These calculated values have been blurred a little, so none is exact.

According to approximate HSE06 + SOC, the conduction band offset ΔE_c (positive if lower in the first layer) for In0.375Ga0.625As0.5625P0.4375/GaAs on GaAs(001) equals 0.3 eV.
The table lists the approximate r²SCAN (−/2−) charge transition level above the VBM for a Ti–Al defect pair (TiHf–AlHf) in monoclinic hafnium(IV) oxide (P2₁/c, #14) as 3.32 eV.
We report the approximate r²SCAN binding energy for Ga(Si)⁻ + Te(Si)²⁺ ⇌ (Ga(Si)-Te(Si))⁺ (energy cost of separating the pair) for Ga on Si's site next to Te on Si's site in diamond cubic Si (Fd-3m) as 1.45 eV.
Estimated upper limit on E_mig for 3D diffusion for interstitial He diffusion in ordered Hf₀.₅Zr₀.₅O₂ (Pc, #7, ordered ferroelectric, net charge 0) (approximate r²SCAN): 1.53 eV.
Modelling Ga- or In-site Si at the In₀.₅Ga₀.₅P-on-GaAs(001) interface (2D concentration of 1.56×10¹⁴ atoms per cm²) with approximate HSE, one finds that the dopant energy at the interface relative to that in bulk In₀.₅Ga₀.₅P is about 0.06 eV.
For the separation work for Al3Sc(111) on Si-ended W5Si3(110) (W5Si3 structure), the approximate r2SCAN+rVV10 value is 2.68 J m-2.
What does approximate HSE give for the binding energy for neutral pair from neutral constituents (energy cost of separating the pair) of a La–Al defect pair (LaHf–AlSi) in hafnium(IV) silicate (I4₁/amd, #141) (remark: Al_Si–La_Hf can rearrange into a lower defect)? -0.13 eV.
